Values estimated by a neural network for known or invented materials

crystal; functional; remark; Young's modulus [GPa]
amorphous Nb₂₁W₇₉; ML-r²SCAN; "a learned potential made the glass; the modulus is about 15% above a fully relaxed glass's"; 200
amorphous N₅₁P₄₉ (ρ = 2.359 g/cm³); ML-r²SCAN+rVV10; a learned potential made the glass; 140